formula	theory	remark	separation work [J/m2]
P63mc PbI2(0001) [4H polytype] on Fm-3m PbTe(111)	ML-r²SCAN+rVV10	this method failed a lab check	0.21